Learned estimates of DFT results for known or invented materials

compound; symmetry; theory; E_coh with spin-orbit coupling [eV per atom]
Y₆Ti₅Sn; Immm; ML-r2SCAN; 4.23
Ba₂MgWN₄; Pmn2₁; ML-r2SCAN; 5.13